1. rhombohedral Ba3Y4O9 (R-3m): ML-DFT (r2SCAN) ε_s 27.3
2. Pb(111) contact to 1L-arsenene: ML-r2SCAN+rVV10 with HSE06 band edges (remark: this method failed a lab check) n-type barrier height 0.59 eV
3. Li5SnP3 (C2/c), interstitial P, in the growth that favours it most: ML-r2SCAN with HSE06 band edges (remark: further charges may be stable) defect formation energy at mid-gap 1.78 eV
4. CdSc2Se4 (I-4): ML-r2SCAN and r2SCAN+rVV10 optical dielectric constant 5.88
5. tetragonal ordered Cd0.5Mg0.5Se (I-42d), vacant Mg site: ML-hybrid DFT (HSE06) (remark: further charges may be stable) acceptor level (0/1-) above E_v 1.15 eV
6. ZrNbAg (P4/nmm), (101) surface: ML-DFT (r2SCAN) WF 3.68 eV
7. tetragonal Li4NiZnGe2 (P-4m2), (112) face: ML-r2SCAN+rVV10 WF 3.51 eV
8. cubic Pd(111) on hexagonal MgTe(10-10): ML-r2SCAN+rVV10 (remark: this method failed a lab check) separation work 1.78 J/m²